Learned estimates of DFT results (not simulated directly)

Crystal, Space group, System, Method, Surface energy σ [J/m^2]
(011) orthorhombic Mn-Co-Ru compound Mn4CoRu3 surface, No. 47, -, ML-GGA-PBEsol, 3.18
K5Cd5Si10Ni8Pt12, I-4m2, (105) surface, ML-r²SCAN, 0.79
(4-3-11) rhombohedral zirconium tin nitride ZrSn2N4 surface, No. 148, -, ML-r²SCAN, 1.49
YSc3SiIr2, Cm, (110) surface, ML-r²SCAN, 1.37
Fe2Zr2O7, Fd-3m, (110) surface, ML-r²SCAN, 1.06
(10-10) trigonal BaAs2O6 surface, No. 162, -, ML-r²SCAN, 0.79
(150) orthorhombic HgCd2TeSe2 surface, No. 36, -, ML-r2SCAN+rVV10, 0.35
(010) monoclinic Nb-Pd-Au-Mg compound NbPd2Au15Mg2 surface, No. 6, -, ML-r²SCAN, 1.02